A fitted model's guesses for materials that may not exist.

[ML-r²SCAN] BaSrW2O6(111) surface (space group Fm-3m): specific surface energy = 1.50 J/m^2
[ML-r²SCAN] Pt3Te(001) surface (space group I4/mmm): specific surface energy = 0.13 J/m^2
[ML-r²SCAN] FeSi2(001) surface (space group C2/m): specific surface energy = 1.86 J/m^2
[ML-r²SCAN+rVV10] PbAu7TcSb7F48(2-10) surface (space group P1): specific surface energy = 0.22 J/m^2
[ML-r²SCAN] Pt17Te31 (space group P3m1), (10-10) surface: specific surface energy = 0.55 J/m^2
[ML-r²SCAN] BaCa3Cd2O6(131) surface (space group C2/m): specific surface energy = 0.60 J/m^2
[ML-r²SCAN] Ca16CuZr7O32(111) surface (space group P1): specific surface energy = 1.01 J/m^2
[ML-r²SCAN+rVV10] PbI2Cl(100) surface (space group P4212): specific surface energy = 0.17 J/m^2
[ML-r²SCAN] CaMgAlPN4(10-10) surface (space group P31): specific surface energy = 1.90 J/m^2
[ML-r²SCAN] Gd2Co2I (space group P63/mmc), (10-13) surface: specific surface energy = 0.83 J/m^2
[ML-r²SCAN+rVV10] Ra2MgHfSe5(010) surface (space group Cmc21): specific surface energy = 0.59 J/m^2
[ML-r²SCAN+rVV10] A15 Nb3Ir(111) surface: specific surface energy = 3.15 J/m^2